Surrogate-model predictions

P6₃/mmc Zr₃Al₃C₅ (0001) with a P4₂/mnm TaO₂ (101) overlayer by estimated r2SCAN+rVV10 -> W_sep 2.24 J m⁻²
Pnma LaGaO₃ (110) with a P3̄m1 Ba₅Ta₄O₁₅ (0001) overlayer by estimated r2SCAN+rVV10 -> W_sep 1.11 J m⁻²
Pm3̄m NdZn (100) with a P4̄2₁c Pd₄S (110) overlayer by estimated r2SCAN+rVV10 -> W_sep 3.8 J m⁻²
P6₃mc MoN (101̄0) with a Fm3̄m Ca (110) overlayer by estimated r2SCAN+rVV10 -> W_sep 2.17 J m⁻²
Pnma SrNbO3(100) on Fm-3m AgCl(110) by estimated r2SCAN+rVV10 (remark: this method failed a lab check: work of separation) -> W_sep 1.65 J m⁻²
Pnma SrIn₂O₄ (001) with an I4/mcm TiSb₂ (112) overlayer by estimated r2SCAN+rVV10 (remark: this method failed a lab check: work of separation) -> W_sep 1.22 J m⁻²
P213 CoSi(100) on Fm-3m YN(100) by estimated r2SCAN+rVV10 (remark: this method failed a lab check: work of separation) -> W_sep 1.58 J m⁻²
F4̄3m ZnTe (110) with a Pm3̄n V₃Sb (110) overlayer by estimated r2SCAN+rVV10 (remark: this method failed a lab check: work of separation) -> W_sep 2.75 J m⁻²
Cmce P (010) with a P6/mmm ThIr₅ (112̄1) overlayer by estimated r2SCAN+rVV10 (remark: this method failed a lab check: work of separation) -> W_sep 2.67 J m⁻²
V(110) on TaB(111) (CrB structure) by estimated r2SCAN+rVV10 (remark: this method has passed no lab check, and failed one on pairs that react) -> W_sep 5.21 J m⁻²
Pnma SrRuO3(100) on Fm-3m AgCl(100) by estimated r2SCAN+rVV10 (remark: this method failed a lab check: work of separation) -> W_sep 0.81 J m⁻²
R3m MoS₂ (0001) with an I4/mcm Ni₂B (110) overlayer by estimated r2SCAN+rVV10 (remark: this method failed a lab check: work of separation) -> W_sep 1.7 J m⁻²